Y2Si2Bi4Pt4O21 (C2/m, No. 12) by ML-r2SCAN meta-GGA => electron effective mass m* 1.18 m_0
Ba3AsTe2 (R-3m, No. 166) by ML-r2SCAN meta-GGA => shear modulus G 13.8 GPa
amorphous Ta51Sr33Ti16 oxide by ML-r²SCAN+rVV10 (remark: a learned potential made the glass) => formation energy E_f -3.24 eV/atom
monolayer WSSe (S side down) on Ta(100) by ML-r²SCAN+rVV10 => unrelaxed separation energy per unit area 2.42 J/m2
Ga15SbTe8Se32 (I-4, No. 82) by ML-HSEsol => ΔHf -0.47 eV/atom
B-type pentoxide-structured Nb2O5(100) covered by Au(111) by ML-r²SCAN+rVV10 with HSE06 band edges => ΦBn 0.48 eV
amorphous Sn56Zn25Ta19 oxide by ML-r²SCAN+rVV10 (remark: a learned potential made the glass) => density (d) 6.80 g/cm^3
Ca5Au3/InGaP2(001) stack by ML-r²SCAN with HSE06 band edges (remark: this method failed a lab check) => ΦBn 0.48 eV
Rh2SiSe5 (R3, No. 146) by ML-GW (G0W0 from r²SCAN) => estimated band gap Eg 0.88 eV
ordered Hf0.5Ti0.5O2 (Cmmm, No. 65) by ML-r2SCAN meta-GGA => high-frequency dielectric constant 5.51
BaAgSb (P63/mmc, No. 194), (10-11) face, from the bulk band edges by ML-HSE06 hybrid DFT => VBM depth below vacuum 2.46 eV
junction between Ba0.5Sr0.5Sn0.25Ge0.75O3 and Ba0.5Pb0.5Sn0.25Ti0.75O3, strained to NdScO3 (001) by an ML model of a dielectric-dependent hybrid + SOC (remark: this method failed a lab check) => conduction band step from Ba0.5Sr0.5Sn0.25Ge0.75O3 to Ba0.5Pb0.5Sn0.25Ti0.75O3 1.28 eV
AgISe4 (C2/c, No. 15) by ML-r²SCAN+rVV10 => effective mass of holes 0.82 m_0
rhombohedral Ti5Al2C3(0001) deposited on trigonal La2O3(0001) by ML-r²SCAN+rVV10 (remark: this method failed a lab check) => work of interfacial separation 2.19 J/m2
PdGeS3 (C2/m, No. 12), phosphorus substitutional on sulfur (P_S) by an ML model of the study of a defect (r²SCAN+rVV10, against HSE06's band edges) (remark: further charges may be stable) => E_form (mid-gap Fermi level, growth conditions favoring the defect) 1.60 eV
Mg3Ta2O8 (C2/c) by ML-r2SCAN meta-GGA => incompressibility 112 GPa